Learned estimates of DFT results for possibly hypothetical materials

| crystal | space group | case | method | remark | transition level above valence band (+1/0) [eV] |
|---|---|---|---|---|---|
| gallium sesquitelluride | C2/m | Ge at the Ga position (Ge(Ga)) | ML-HSE06 | further charges may be stable | 0.62 |
| La1 O1 P1 Zn1 | P4/nmm | Cl at the O position (Cl(O)) | ML-HSE06 | further charges may be stable | 1.48 |
| Be1 Mg1 Te2 | Pmn2₁ | native Be interstitial (Beᵢ) | ML-HSE06 | further charges may be stable | 1.82 |
| Ag2 Be1 S4 Si1 | I4̄ | Si antisite on the S site (Si(S)) | ML-HSE06 | further charges may be stable | 0.87 |
| BaGa4O7 | Pmn21 | K on Ba's site | ML-HSE06 | further charges may be stable | 0.02 |
| Al1 Cu1 Hg2 Se4 | I4̄ | interstitial Li (Liᵢ) | ML-r2SCAN+rVV10 with HSE06 band edges | further charges may be stable | 0.84 |
| HgCdO2 | R-3m | interstitial Li | ML-r2SCAN with HSE06 band edges | further charges may be stable | 1.79 |
| K2MgSn3O2F8 | Pmmm | Sn on F's site | ML-r2SCAN+rVV10 with HSE06 band edges | further charges may be stable | 1.77 |
| yttrium orthoniobate | I4₁/a | Zr at the Y position (Zr(Y)) | ML-HSE06 | further charges may be stable | 4.48 |
| Ag1 Cu1 Hg1 Se4 Si1 | I4̄ | Mg at the Cu position (Mg(Cu)) | ML-r2SCAN with HSE06 band edges | further charges may be stable | 0.80 |
| Ba5 Ga6 O14 | Cmc2₁ | Ga vacancy (V(Ga)) | ML-HSE06 | further charges may be stable | 1.39 |
| Ag1 La1 O1 Sr1 Te2 | Cmcm | Co at the La position (Co(La)) | ML-r2SCAN+rVV10 with HSE06 band edges | further charges may be stable | 0.05 |
| ordered Sc₀.₅Al₀.₅N | Pmc2₁ | Si at the Al position (Si(Al)) | ML-HSE06 | further charges may be stable | 3.91 |
| Mg7In2C3O16 | Fd-3m | Gd on Mg's site | ML-HSE06 | further charges may be stable; 4f levels left out | 4.94 |
| ordered Ga₀.₂₅Al₀.₇₅Sb | P4̄3m | Si at the Al position (Si(Al)) | ML-HSE06 | further charges may be stable | 1.13 |
| Sb4O4(SO4)(OH)2 | Pca21 | Zn on O's site | ML-HSE06 | further charges may be stable | 2.46 |